Approximate values: calculated results with some random noise added.

For P63/mmc AuSn(10-10) on Fd-3m SrPd2(100), the work of interfacial separation expected from approximate r2SCAN+rVV10 is about 2.13 J/m2.
Evaluating the work of interfacial separation for Sb2Te3(0001)/Ca2SnO4(010) with approximate r2SCAN+rVV10 gives 0.3 J/m2.
Within approximate r2SCAN+rVV10, the work of separation (WoS) for the Cu(111)/anatase-type TiO2(001) interface (remark: this method failed a lab check: a work of adhesion's change between two substrates) comes to 1.21 J/m2.
System: the Cd(0001)/baddeleyite-type HfO2(−111) interface (remark: this method failed a lab check: a work of adhesion's change between two substrates); functional: approximate r2SCAN+rVV10; work of separation (WoS): about 0.3 J/m2.
If approximate r2SCAN+rVV10 is used for I4/mmm TiAl3(001) on P63mc PbI2(0001) [4H polytype] (remark: this method failed a lab check: work of separation), the resulting work of interfacial separation is about 0.22 J/m2.
Evaluating the work of separation (WoS) for the Cr(110)/RuB2(210) interface (remark: this method failed its lab check) with approximate r2SCAN+rVV10 gives 3.24 J/m2.
For the Pb(111)/Ta2Si(101) interface, the work of separation (WoS) at the approximate r2SCAN+rVV10 level of theory is about 1.6 J/m2.
The approximate r2SCAN+rVV10 data give the work of interfacial separation for TaP(001)/CdTe(100) (remark: this method failed a lab check: work of separation) as about 2.24 J/m2.
If you need the work of interfacial separation for CdTe(110)/Ge(110), approximate r2SCAN+rVV10 gives about 0.86 J/m2.
The approximate r2SCAN+rVV10 value of the work of separation (WoS) for Al3Sc(111) on RuB2(110) (ruthenium diboride structure) (remark: this method failed its lab check) is about 3.4 J/m2.
Approximate r2SCAN+rVV10 work of interfacial separation for monoclinic HfZrO4(001) [ferroelectric hafnia (100)]/CaZnF4(001): about 2.2 J/m2.
Q: What is the approximate r2SCAN+rVV10 work of interfacial separation for P4/nmm PrOI(001) on Pa-3 RuTe2(100)? A: 0.1 J/m2.
The work of interfacial separation obtained with approximate r2SCAN+rVV10 for Y2SiO5(11-1)/BaCu2S2(001) is 1.57 J/m2.
System: the Rh(001)/Ca-terminated CaZrO3(010) interface (remark: this method failed a lab check: a work of adhesion's change between two substrates); functional: approximate r2SCAN+rVV10; work of separation (WoS): 1.34 J/m2.
Our approximate r2SCAN+rVV10 estimate of the work of interfacial separation for I4/mmm TiH2(112) on Fd-3m LaPt2(110) is 2.06 J/m2.
With approximate r2SCAN+rVV10, the work of interfacial separation for Ba3In2O6(001)/MgSe(100) is 0.79 J/m2.
What does approximate r2SCAN+rVV10 give for the work of interfacial separation of ThOS(001)/PrOI(001)? 0.63 J/m2.
For the work of interfacial separation of P63/mcm Y5Ge3(0001) on I4/mmm Pa(110), approximate r2SCAN+rVV10 yields about 2.52 J/m2.
